crystal, symmetry, case, functional, remark, transition level above valence band (+1/0) [eV]
AgNbRb2S4, Fddd, strontium-for-silver substitution, ML-r²SCAN+rVV10 with HSE06 band edges, further charges may be stable, 2.31